formula	symmetry	system	functional	remark	result
β-(Sc₀.₁₂₅In₀.₈₇₅)₂O₃/β-Al₁.₅In₀.₂₅Ga₀.₂₅O₃ heterojunction, strained to β-Ga₂O₃ (010)	-	-	an ML model of a dielectric-dependent hybrid with spin–orbit coupling	this method failed a lab check	valence band offset of β-Sc₀.₂₅In₁.₇₅O₃ with respect to β-Al₁.₅In₀.₂₅Ga₀.₂₅O₃ 0.4 eV
trigonal Mg₈ScNi₂Sb₆Ru₂	P3m1	-	ML-r2SCAN	-	ħω_p 3.0 eV
orthorhombic Hf-Ti-Ga compound HfTi₂Ga	Cmcm	neutral vacancy on the gallium sublattice (V_Ga), Ga-rich	ML-r2SCAN	-	E_f 3.5 eV
rhombohedral scandium(III) telluride	R-3	-	ML-r2SCAN+rVV10	-	electron effective mass 0.9 m₀
tetragonal TaP(103)/cubic Cr(100) interface	-	-	ML-r2SCAN+rVV10	this method failed a lab check	work of separation 3.2 J/m2
rhombohedral barium cobalt silver oxide (Ba₃Co₅Ag₂O₁₄)	R-3	-	ML-r2SCAN+U	-	ΔE_f -1.5 eV per atom
monolayer MoSi2N4 on PdBi2	-	-	ML-r2SCAN+rVV10	-	energy per unit area to separate the interface into unrelaxed slabs 0.3 J/m2
orthorhombic germanium monosulfide	Pnma	antimony at the sulfur position (Sb_S)	an ML model of the study of a defect (r2SCAN+rVV10, against HSE06's band edges)	further charges may be stable	defect formation energy for a midgap Fermi level, minimized over the allowed atomic chemical potentials 1.0 eV
monoclinic Ta₂O₃I₄	C2/m	-	ML-r2SCAN	-	ΔE_f -1.7 eV per atom
tetragonal HoZnAsO	P4/mmm	-	ML-r2SCAN	-	G 41 GPa
AgMgAlF6	P-31c	-	ML-r2SCAN	-	low-frequency dielectric constant 5.4
tetragonal Hf-Zr-Zn compound Hf₄ZrZn	P4/mmm	-	ML-r2SCAN	-	electron-phonon resistivity at 300 K 50 μΩ cm
tetragonal calcium iridium bismuth nitride (Ca₂IrBiN)	P4/mmm	-	ML-HSE06	-	predicted band-gap energy 0.0 eV
Hf4Ga2CN	P-3m1	-	ML-r2SCAN	-	G 110 GPa
tetragonal zirconium nitride (Zr₂N)	P4₂/mnm	(100) surface	ML-RPBE	-	CO adsorption energy (RPBE) -2.7 eV
KTaO₃/Ba₀.₅Pb₀.₅TiO₃ heterojunction, strained to YScO₃ (001)	-	-	an ML model of a dielectric-dependent hybrid with spin–orbit coupling	this method failed a lab check	conduction band offset of Ba₀.₅Pb₀.₅TiO₃ with respect to KTaO₃ -0.2 eV